Compound  Space group  Method  Shear modulus [GPa]
Ba$_8$Nb$_8$Al$_3$Zn$_4$Au  No. 132  ML-r2SCAN  14.8
La$_3$YNi$_3$Pt  No. 25  ML-r2SCAN  16.0
La$_2$MgSnTe$_6$  No. 25  ML-r²SCAN+rVV10  19.6
Re$_4$As$_5$Te$_4$  No. 216  ML-r²SCAN+rVV10  65
Ti$_6$GaSn$_2$SbPd$_4$  No. 12  ML-r2SCAN  51
CaGeP$_2$  No. 115  ML-r2SCAN  16.1
MnNb40N22  Pcc2  ML-r2SCAN  145
CoIn14AlO24  P1  ML-r2SCAN  66
GaPO4  Pnma  ML-r2SCAN  69
TaB$_3$O$_6$  No. 176  ML-r2SCAN  25.9
SrYAuS$_3$  No. 63  ML-r²SCAN+rVV10  25.1
Ba3Au2Ge2  Immm  ML-r2SCAN  15.8
Hf$_2$Ti$_2$FeCoSi$_4$  No. 12  ML-r2SCAN  113
TaWRu  C2/m  ML-r2SCAN  108
CsW(O$_2$)F$_5$  No. 12  ML-r²SCAN+rVV10  7.7
Mg$_2$MnO$_3$  No. 129  ML-r²SCAN+rVV10  108
Mg4Rh3Pd  I4/mmm  ML-r2SCAN  63
AlB12C6N10  Pmm2  ML-PBEsol  94
Zr$_2$Ir$_2$SiTe  No. 115  ML-PBEsol  70
Ag$_6$CdSi  No. 123  ML-r2SCAN  23.3
Zr6FeN  R-3  ML-r2SCAN  52
Y$_2$RuO$_5$  No. 62  ML-r²SCAN+rVV10  83
Zr$_2$ZnGe$_2$  No. 12  ML-r²SCAN+rVV10  74
CdIn$_2$S$_4$  No. 121  ML-r²SCAN+rVV10  16.7